Estimates, from a fitted model

# ML-estimated optical refractive index; ML-estimated band gap E_g [eV]; ML-estimated indentation hardness [GPa]
BaLi₄S₃ 2.06 4.11 2.1
Ho₂Tl₃AgS₆ 2.83 1.68 1.3
SrNa₄CrO₆ 1.85 2.10 3.3
Be₀.₀₅Zn₀.₉₅O 1.95 3.38 5.0
Ca3MgGe2O8 1.74 5.51 7.1
Sr₃Ga₂Ge₃O₁₂ 1.80 4.69 10
ordered Li₂.₅Na₀.₅CeS₃O₁₂ (C2/m, monoclinic) 1.55 3.93 3.8
AgP₃H₂O₉ 1.62 4.44 3.3
BaH₂CClO₃ 1.66 5.04 1.4
Cs₂Cu₂Cr₃O₁₂ 1.93 1.50 3.4
RbHoTe2 2.59 2.38 1.3
Sn₃TaO₄H₃ (R3, rhombohedral) 2.47 1.84 2.9
CdH6Br2N2 1.74 4.30 0.9
In₀.₅Al₀.₅N 2.33 2.86 12
AgTaSe3 3.43 0.44 1.8
GaBrO (P4/nmm, tetragonal) 1.90 4.33 2.8
Bi₀.₈₄Y₀.₁₆S 3.86 0.58 1.3
Hg₀.₉₈Zn₀.₀₂TiSe₃ 3.40 0.68 1.4
rubidium bismuth molybdate (RbBiMo₂O₈) (Pnma, orthorhombic) 2.07 2.94 2.8
Nd₂Ga₄O₉ 1.95 4.36 12
Sm4Fe9P3N2O24 1.99 2.32 6.4
As₀.₃P₀.₇ 3.55 0.18 4.1
Al₀.₆₂Ga₀.₃₈As 3.09 2.15 6.0
Sr₄Tm₆MgC₂O₁₈ 1.86 5.65 6.0